Values estimated by a neural network for known or invented materials (not simulated directly).

Calculations on orthorhombic Y2Ba2S5 (Pnma, no. 62) (temp. 300 K) with ML-r2SCAN meta-GGA yield a percentage contribution of tunneling to thermal conductivity of 13.4.

Calculations on monoclinic Tb4TeSeO12 (C2/m, no. 12) (temp. 300 K) with ML-r2SCAN meta-GGA yield a percentage contribution of tunneling to thermal conductivity of 6.4.

Calculations on monoclinic Bi2MnSe2S2 (Cm, no. 8) (temp. 300 K) with ML-r2SCAN meta-GGA yield a percentage contribution of tunneling to thermal conductivity of 17.4.

With ML-r2SCAN meta-GGA, we obtain for orthorhombic Al2ZnBaS5 (Pna2_1, no. 33) (temp. 300 K) a percentage contribution of tunneling to thermal conductivity of 15.3.

Calculations on trigonal SnSr6O8 (P-3m1, no. 164) (temp. 300 K) with ML-r2SCAN meta-GGA yield a percentage contribution of tunneling to thermal conductivity of 7.3.

With ML-r2SCAN meta-GGA, we obtain for LiBeAs (F-43m) (at 300 K) a percentage contribution of tunneling to thermal conductivity of 0.5.

With ML-r2SCAN meta-GGA, we obtain for Nb2O5 (Cm) (at 300 K) a percentage contribution of tunneling to thermal conductivity of 21.5.

With ML-r2SCAN meta-GGA, we obtain for Fr2RbInF6 (Fm-3m) (at 300 K) a percentage contribution of tunneling to thermal conductivity of 23.9.

Calculations on GaMgVO5 (P21/c) (at 300 K) with ML-r2SCAN meta-GGA yield a percentage contribution of tunneling to thermal conductivity of 10.8.

With ML-r2SCAN meta-GGA, we obtain for BeCu3Bi8O16 (R32) (at 300 K) a percentage contribution of tunneling to thermal conductivity of 36.5.

Calculations on triclinic H2InAlTe3O (P1, no. 1) (temp. 300 K) with ML-r2SCAN meta-GGA yield a percentage contribution of tunneling to thermal conductivity of 4.2.

With ML-r2SCAN meta-GGA, we obtain for triclinic Sm2CuSe2O14Te2 (P-1, no. 2) (temp. 300 K) a percentage contribution of tunneling to thermal conductivity of 15.4.